Output of a DFT surrogate.

When a-HfSiO₄ covered by Nb₃Pt, interfacial oxygen 2 nm⁻² is calculated with ML-r2SCAN (remark: a learned potential made the glass; this method failed a lab check), the effective work function is 4.27 eV.
When the InSb₀.₀₆₂₅As₀.₉₃₇₅–Ga₀.₅₆₂₅In₀.₄₃₇₅As heterointerface, (001) orientation, at the in-plane lattice constant of InP is calculated with ML-HSE06 with spin–orbit coupling (remark: this method failed a lab check), the conduction band offset (second layer relative to the first layer) is 0.19 eV.
When La0.5Bi0.5ScO3/NaTa0.5Sb0.5O3 on SrTiO3(001) is calculated with an ML model of a dielectric-dependent hybrid with spin–orbit coupling (remark: this method failed a lab check), the conduction band offset (second layer relative to the first layer) is 0.11 eV.
When amorphous 68.5SiO₂–12.4Nb₂O₅–19.1ZrO₂ (mol%) is calculated with ML-r2SCAN with HSE06's shift (remark: a learned potential made the glass; this method failed a lab check), the estimated E_Tauc is 4.80 eV.